Properties predicted by machine learning (not calculations).

LaY3Zr4N4O8 [#185] by ML-r²SCAN => E_f -3.10 eV/atom
Pt2AuO4 [I41/a] by ML-r²SCAN => E_f -0.42 eV/atom